amorphous SiC3 (ρ = 2.896 g/cm³) | ML-r2SCAN+rVV10 (remark: a learned potential made the glass) | elastic modulus (E): 326 GPa
amorphous Al31.7Mg5.8La3.7O58.8 | ML-r2SCAN+rVV10 (remark: a learned potential made the glass) | elastic modulus (E): 133 GPa
amorphous tungsten-germanium-antimony (72 at.% W, 19 at.% Ge and 9 at.% Sb) | ML-r2SCAN+rVV10 (remark: a learned potential made the glass) | elastic modulus (E): 156 GPa
amorphous La34.4Zr4.7O60.9 | ML-r2SCAN+rVV10 (remark: a learned potential made the glass) | elastic modulus (E): 82 GPa
amorphous Te55Ti45 oxide | ML-r2SCAN+rVV10 (remark: a learned potential made the glass) | elastic modulus (E): 62 GPa
amorphous Si26.7Al6.3Sr2.1O64.9 | ML-r2SCAN+rVV10 (remark: a learned potential made the glass) | elastic modulus (E): 70 GPa
amorphous Ta51Mg33Hf16 oxide | ML-r2SCAN+rVV10 (remark: a learned potential made the glass) | elastic modulus (E): 112 GPa
a-GeO2–Ga2O3–ZnO (62.1 mol% GeO2, 24.2 mol% Ga2O3, 13.7 mol% ZnO) | ML-r2SCAN+rVV10 (remark: a learned potential made the glass) | elastic modulus (E): 79 GPa
amorphous Si24.2Al14.2O44.9N16.6 | ML-r2SCAN+rVV10 (remark: a learned potential made the glass) | elastic modulus (E): 135 GPa
amorphous Si26.1K7.7Ti6.9O37.9N21.3 | ML-r2SCAN+rVV10 (remark: a learned potential made the glass) | elastic modulus (E): 87 GPa
amorphous Sn25.4Al5.8Ge3.1O65.7 | ML-r2SCAN+rVV10 (remark: a learned potential made the glass) | elastic modulus (E): 131 GPa
amorphous Nb58Ti21W18Si3 oxide | ML-r2SCAN+rVV10 (remark: a learned potential made the glass) | elastic modulus (E): 60 GPa
amorphous Si24.3Ti9O66.7 | ML-r2SCAN+rVV10 (remark: a learned potential made the glass) | elastic modulus (E): 63 GPa
amorphous nickel-boron-nitrogen (53 at.% Ni, 31 at.% B and 16 at.% N, ρ = 2.652 g/cm³) | ML-r2SCAN+rVV10 (remark: a learned potential made the glass) | elastic modulus (E): 242 GPa
amorphous Zr90P10 oxide | ML-r2SCAN+rVV10 (remark: a learned potential made the glass) | elastic modulus (E): 127 GPa
amorphous germanium-tellurium (8 at.% Ge and 92 at.% Te) | ML-r2SCAN+rVV10 (remark: a learned potential made the glass) | elastic modulus (E): 19.0 GPa
amorphous Fe69Ca17Al14 oxide | ML-r2SCAN+rVV10 (remark: a learned potential made the glass) | elastic modulus (E): 97 GPa
amorphous Ta16.9Ti9.7Sc4.7O68.7 | ML-r2SCAN+rVV10 (remark: a learned potential made the glass) | elastic modulus (E): 104 GPa
amorphous La26.8Pb16.5O56.7 | ML-r2SCAN+rVV10 (remark: a learned potential made the glass) | elastic modulus (E): 49.8 GPa
amorphous P12.5Sn8.7Mg6.9Ga6.6O65.3 | ML-r2SCAN+rVV10 (remark: a learned potential made the glass) | elastic modulus (E): 86 GPa
amorphous Zn25.1Si11.9Sr7O55.9 | ML-r2SCAN+rVV10 (remark: a learned potential made the glass) | elastic modulus (E): 74 GPa
amorphous Co59Na26Si15 oxide | ML-r2SCAN+rVV10 (remark: a learned potential made the glass) | elastic modulus (E): 67 GPa
amorphous Ba34.2La12.6O53.2 | ML-r2SCAN+rVV10 (remark: a learned potential made the glass) | elastic modulus (E): 42.0 GPa
amorphous Si44Sn22Se34 | ML-r2SCAN+rVV10 (remark: a learned potential made the glass) | elastic modulus (E): 43.7 GPa